Estimates for ideal, clean interfaces

{"formula": "TaNi3 (010) on CaAgP (10-10)", "xc": "estimated r2SCAN+rVV10", "remark": "this method failed a lab check: work of separation", "work of separation [J/m²]": 3.31}
{"formula": "PdCu3 (111) on Na (111)", "xc": "estimated r2SCAN+rVV10", "work of separation [J/m²]": 1.44}